# ML estimates for real and hypothetical materials (not calculations)

When glassy Ge–Sb–Se (29 at.% Ge, 40 at.% Sb and 31 at.% Se) is calculated with ML-r2SCAN+rVV10 (remark: a learned potential made the glass), the gravimetric density is 5.41 g/cm^3.
We ran ML-r2SCAN+rVV10 on amorphous N72P14Ge14 oxide (remark: a learned potential made the glass) and found that its gravimetric density is 3.29 g/cm^3.